Rough figures, taken from calculations and perturbed at random

approximate r²SCAN run on AlN (P63mc), Mn migration by the interstitial mechanism, wurtzite, charge +2, unpaired electrons: 5 finished: migration barrier (within the (0 0 1) plane) = 1.34 eV
approximate r²SCAN run on polar orthorhombic HfO₂, S–vacancy pair moving on the O sublattice, charge state 0 (remark: At the highest saddle the closed shell isn't the lowest electronic state) finished: migration barrier (along [1 0 0]) = 2.45 eV
approximate r²SCAN run on In2O3 (Ia-3), Pd migration by the interstitial mechanism, bixbyite, charge +2, unpaired electrons: 2 (remark: The lowest form's or the saddle's largest moves, in the smaller cell and then in HSE06, add up to over 0.8 Å, so HSE06's value is less sure; If the spin changes on the way, to 0 unpaired electrons, the barrier in r2SCAN could be as low as 1.35 eV; If the spin changes on the way, to 0 unpaired electrons, the barrier in HSE06 could be as low as 1.25 eV) finished: migration barrier (in all three dimensions) = 2.28 eV